Estimates from a network trained on simulations for possibly hypothetical materials:

Task: estimate the ML-DFT (r2SCAN) result for an amorphous SiO₂/HfO₂ stack with an oxide layer whose cations are 75% tungsten and 25% titanium (remark: a learned potential made the glass; this method failed a lab check; the HfO2 is largely crystalline).
Answer: Vth change -0.191 V

Q: What does ML-DFT (r2SCAN) give for a-SiO₂/a-HfO₂ (Cs oxide layer) (remark: a learned potential made the glass; this method failed a lab check; the HfO2 is largely crystalline)?
A: The Vth change is -2.185 V.

Task: estimate the ML-DFT (r2SCAN) result for an amorphous SiO₂/HfO₂ stack with an oxide layer whose cations are 75% titanium and 25% calcium (remark: a learned potential made the glass; this method failed a lab check; the HfO2 is largely crystalline).
Answer: Vth change -0.266 V

Task: estimate the ML-DFT (r2SCAN) result for amorphous SiO2/HfO2 with an oxide layer of 75% Lu and 25% Ga (remark: a learned potential made the glass; this method failed a lab check; the HfO2 is largely crystalline).
Answer: Vth change -0.171 V

Q: What does ML-DFT (r2SCAN) give for amorphous SiO2/HfO2 with an oxide layer of 75% Al and 25% Na (remark: a learned potential made the glass; this method failed a lab check; the HfO2 is largely crystalline)?
A: The Vth change is -0.460 V.

Q: What does ML-DFT (r2SCAN) give for an amorphous SiO₂/HfO₂ stack with an oxide layer whose cations are 75% terbium and 25% tin (remark: a learned potential made the glass; this method failed a lab check; the HfO2 is largely crystalline)?
A: The Vth change is -0.333 V.

Q: What does ML-DFT (r2SCAN) give for an amorphous SiO₂/HfO₂ stack with an oxide layer whose cations are 75% yttrium and 25% beryllium (remark: a learned potential made the glass; this method failed a lab check; the HfO2 is largely crystalline)?
A: The Vth change is -0.304 V.

Q: What does ML-DFT (r2SCAN) give for an amorphous SiO₂/HfO₂ stack with an oxide layer whose cations are 50% lithium and 50% lanthanum (remark: a learned potential made the glass; this method failed a lab check; the HfO2 is largely crystalline)?
A: The Vth change is -0.775 V.